Q: What does ML-r2SCAN give for W on CdS(0001)?
A: The interfacial energy γ is 1.35 J/m².

Task: estimate the ML-r2SCAN result for Ti<sub>2</sub>In<sub>5</sub> on 3C-SiC(001).
Answer: interfacial energy γ 1.92 J/m²

Task: estimate the ML-r2SCAN result for ZrCu<sub>5</sub> on Si(001).
Answer: interfacial energy γ 0.41 J/m²

Q: What does ML-r2SCAN give for ZrB<sub>12</sub> on InGaAs<sub>2</sub>(110)?
A: The interfacial energy γ is 1.62 J/m².

Task: estimate the ML-r2SCAN result for CuTe on BP(001).
Answer: interfacial energy γ 0.85 J/m²

Q: What does ML-r2SCAN give for NiSb<sub>2</sub> on In<sub>2</sub>AsP(001)?
A: The interfacial energy γ is 0.80 J/m².

Q: What does ML-r2SCAN give for Zr<sub>2</sub>Si on ZnO(000-1)?
A: The interfacial energy γ is -4.21 J/m².

Q: What does ML-r2SCAN give for Au<sub>5</sub>Sn on GaN(10-10)?
A: The interfacial energy γ is 0.92 J/m².

Q: What does ML-r2SCAN give for V<sub>2</sub>AlC on CdSe(000-1)?
A: The interfacial energy γ is 0.01 J/m².

Task: estimate the ML-r2SCAN result for LaNi3 on CdSe(0001).
Answer: interfacial energy γ -1.50 J/m²

Q: What does ML-r2SCAN give for YB<sub>12</sub> on CdS(10-10)?
A: The interfacial energy γ is 1.38 J/m².

Q: What does ML-r2SCAN give for YCu<sub>2</sub> on SiGe(001)?
A: The interfacial energy γ is -0.60 J/m².